Values estimated by a neural network:

When an orthorhombic AuSn4(010)/cubic LuMg(111) stack is calculated with ML-r2SCAN+rVV10 (remark: this method failed a lab check), the work of interfacial separation is 2.81 J/m².
We ran ML-r2SCAN+rVV10 on a monoclinic TiO(001)/hexagonal WSe2(0001) stack (remark: this method failed a lab check) and found that its work of interfacial separation is 0.85 J/m².
When a L12 ScRh3(110)/monoclinic Al2O3(100) stack is calculated with ML-r2SCAN+rVV10 (remark: this method failed a lab check), the work of interfacial separation is 1.18 J/m².
When a cubic V3Sb(110)/cubic GaN(110) stack is calculated with ML-r2SCAN+rVV10 (remark: this method failed a lab check), the work of interfacial separation is 4.18 J/m².
We ran ML-r2SCAN+rVV10 on a cubic PtP2(100)/tetragonal PtS(101) stack (remark: this method failed a lab check) and found that its work of interfacial separation is 1.80 J/m².
We ran ML-r2SCAN+rVV10 on a cubic ZrO2(110)/cubic TaN(100) stack (remark: this method failed a lab check) and found that its work of interfacial separation is 2.07 J/m².
We ran ML-r2SCAN+rVV10 on an orthorhombic BeSiN2(010)/cubic Cs2SnCl6(100) stack (remark: this method failed a lab check) and found that its work of interfacial separation is 0.23 J/m².
We ran ML-r2SCAN+rVV10 on Fm-3m PbTe(100) on Fd-3m C(110), fit 2 (remark: this method failed a lab check) and found that its work of interfacial separation is 1.33 J/m².